Estimated by a model fitted to DFT

formula; functional; remark; interfacial work of separation [J/m²]
Ir(110) (Fm-3m) on top of Rh(111) (Fm-3m); ML-r2SCAN+rVV10; -; 5
I4/mcm Ta2B(101) on Pnma CaSnO3(001); ML-r2SCAN+rVV10; this method failed a lab check: work of separation; 3.7
Sc5Si3(10-10) (P6_3/mcm) on top of Al(111) (Fm-3m); ML-r2SCAN+rVV10; -; 2.5
P63/mmc TiSe(10-10) on Ibam Ba2ZnAs2(010); ML-r2SCAN+rVV10; this method failed a lab check: work of separation; 0.5